According to ML-r²SCAN, Ac2 F18 Ga2 Hf2 O1 (space group Pm, no. 6) has a r2SCAN gap without SOC of 6.39 eV.
According to ML-r²SCAN, Ac1 Ca1 H6 Na1 (space group P3, no. 143) has a r2SCAN gap without SOC of 3.43 eV.